Rough figures, taken from calculations and perturbed at random

InGaZnO4 in P2/m, Sn on In's site next to a vacancy of O, an ordered alloy | approximate HSE06 | (+3/+1) level relative to the valence band maximum 2.27 eV
4H-silicon carbide in P63mc, No. 186, defect pair of a Be dopant on a Si site and a Ti dopant on a Si site | approximate HSE06 | pair binding energy (energy cost of separating the pair) for (Be_Si–Ti_Si)^-1 from Be_Si^-1 + Ti_Si^0 0.05 eV
monoclinic hafnia in P21/c, No. 14, defect pair of an In dopant on a Hf site and a Ti dopant on a Hf site | approximate HSE06 (remark: the host may rearrange around In_Hf–Ti_Hf(+1); the host may rearrange around In_Hf(+1)) | pair binding energy (energy cost of separating the pair) for Fermi level at the host's own trapped hole's level -0.29 eV
alpha-Al2O3 in R-3c, Ge on Al's site next to interstitial H | approximate HSE06 | (+2/0) level relative to the valence band maximum 4.38 eV
m-zirconium dioxide, defect pair of a Ta dopant on a Zr site and an O-site vacancy | approximate HSE06 | pair binding energy (energy cost of separating the pair) for (Ta_Zr–V_O)^-3 from Ta_Zr^0 + V_O^-1 + 2 e⁻ 0.44 eV
wurtzite GaN in P63mc, In on Ga's site next to interstitial H | approximate HSE06 | (+1/-1) level's depth below the conduction band minimum 0.84 eV
alpha-quartz silica in P3221, No. 154, defect pair of a B dopant on a Si site and a Zr dopant on a Si site | approximate HSE06 | pair binding energy (energy cost of separating the pair) for neutral pair from neutral constituents 0.83 eV